Learned estimates of DFT results (not first-principles results):

an ML model of a dielectric-dependent hybrid + spin-orbit coupling run on Ba0.5Ca0.5Zr0.75Hf0.25O3/Ba0.5Sr0.5TiO3 on BaSn0.75Ge0.25O3(001) (remark: this method failed a lab check) finished: band offset CBM(Ba0.5Sr0.5TiO3) − CBM(Ba0.5Ca0.5Zr0.75Hf0.25O3) = -1.65 eV
ML-HSE06 run on MnCuO3 [Ibca] finished: predicted band-gap energy = 1.87 eV
ML-r2SCAN+rVV10 run on GaPd2Ba6(010) surface [Fmmm] finished: surface energy per unit area = 0.38 J m⁻²
ML-r²SCAN run on SnBa2(100) surface [Pnma] finished: E_vac − E_VBM = 1.90 eV
ML-r²SCAN run on Nb on GaSb(001) finished: interfacial energy σ = 0.48 J m⁻²
ML-r2SCAN+rVV10 run on Sr3Sc2Bi4 [C2/m] finished: m_h = 0.63 m_e
ML-r2SCAN+rVV10 run on Y2In3Cu3Te10Au2 [Cc] finished: electron effective mass m* = 0.35 m_e
ML-r2SCAN+rVV10 run on MnScCrTe4 [Imma], (010) surface finished: surface energy per unit area = 0.58 J m⁻²
ML-r2SCAN+rVV10 run on amorphous Ta83Si17 oxynitride with 20% N (remark: a learned potential made the glass) finished: Young's modulus of elasticity = 108 GPa
ML-HSE06 run on GaBa2SiP [P2_1/m], Ga-on-Ba antisite defect (remark: further charges may be stable) finished: (+1/0) defect level above the top of the valence band = 0.34 eV
ML-r2SCAN+rVV10 with HSE06 band edges run on BaSb(10-10) [P6_3/mmc]/tetragonal K2MgH4(001) (remark: this method failed a lab check) finished: n-type Schottky barrier height = 2.26 eV
ML-r2SCAN+rVV10 run on Bi [R-3m], dilute Cr solute finished: enthalpy of dissolution of the solute from its elemental form = 1.63 eV